Surrogate-model predictions for known or invented materials (not simulated directly).

Calculations on Sr6Al11Ag31Au2 in I4/m with ML-r²SCAN yield an Im(ε) at 633 nm of 11.9. With ML-r²SCAN, we obtain for Ru2H in C2/m an Im(ε) at 633 nm of 39.6. Calculations on Y5GeSi2 in I4/mcm with ML-r²SCAN yield an Im(ε) at 633 nm of 15.5. With ML-r²SCAN+rVV10, we obtain for Sr2MgAu3Sb4 in P-4m2 an Im(ε) at 633 nm of 13.6. Calculations on Zr3Ag2Sn5Pt18 in P3m1 with ML-r²SCAN yield an Im(ε) at 633 nm of 25.1. With ML-r²SCAN, we obtain for TaZn2 in Cmcm an Im(ε) at 633 nm of 19.2. Calculations on TiFeGe in P-62m with ML-r²SCAN yield an Im(ε) at 633 nm of 21.3. Calculations on La3Ni8As in R3m with ML-r²SCAN yield an Im(ε) at 633 nm of 23.8. Calculations on NdMoIr2 in Pnma with ML-r²SCAN yield an Im(ε) at 633 nm of 31.3. Calculations on Pt2AuHf in I4/mmm with ML-r²SCAN yield an Im(ε) at 633 nm of 20.9. With ML-r²SCAN, we obtain for Y14MgNi4Sn6 in P-42m an Im(ε) at 633 nm of 16.4. With ML-r²SCAN, we obtain for SrMgIr2Ge2 in P-3m1 an Im(ε) at 633 nm of 14.0. Calculations on AuCu7 in Fm-3m with ML-r²SCAN yield an Im(ε) at 633 nm of 9.2. With ML-r²SCAN, we obtain for Ba4BeRh3 in P4/mmm an Im(ε) at 633 nm of 14.4. With ML-r²SCAN, we obtain for AuGaAlSi in R3m an Im(ε) at 633 nm of 16.1. With ML-r²SCAN, we obtain for MnRuIrGe in Pmmm an Im(ε) at 633 nm of 20.5. With ML-r²SCAN+rVV10, we obtain for Ba2FeN in P4/mmm an Im(ε) at 633 nm of 7.9. Calculations on ZrTa3Cr3Te13 in C2/m with ML-r²SCAN+rVV10 yield an Im(ε) at 633 nm of 10.9. Calculations on ZrMn2Al5Ir5 in Immm with ML-r²SCAN yield an Im(ε) at 633 nm of 20.5. Calculations on LaAu7In2Si2 in C2/m with ML-r²SCAN yield an Im(ε) at 633 nm of 20.5. Calculations on ZrGeSi in Fdd2 with ML-r²SCAN yield an Im(ε) at 633 nm of 22.0. Calculations on Y3HfGa12 in P4/mmm with ML-r²SCAN yield an Im(ε) at 633 nm of 33.7. With ML-r²SCAN, we obtain for Sc5MgNi4 in P4/mmm an Im(ε) at 633 nm of 8.5. Calculations on BaAuTiSn2 in I-4m2 with ML-r²SCAN yield an Im(ε) at 633 nm of 17.2. With ML-r²SCAN+rVV10, we obtain for CaPdO in Pmn21 an Im(ε) at 633 nm of 6.9. With ML-r²SCAN, we obtain for Ag3Te2 in P-421m an Im(ε) at 633 nm of 2.7. Calculations on Ni3W5 in C2/c with ML-r²SCAN yield an Im(ε) at 633 nm of 29.9. Calculations on ordered Sc2Sn0.5Si0.5C in P-6m2 with ML-r²SCAN yield an Im(ε) at 633 nm of 17.0. Calculations on Co3Cr2Pt4 in Cmmm with ML-r²SCAN yield an Im(ε) at 633 nm of 33.3. With ML-r²SCAN, we obtain for Y2NiAl7 in P-4m2 an Im(ε) at 633 nm of 29.0. With ML-r²SCAN, we obtain for La2Ge3RuGa4 in P-4m2 an Im(ε) at 633 nm of 27.3. Calculations on TiCdAu in P4/nmm with ML-r²SCAN yield an Im(ε) at 633 nm of 26.6.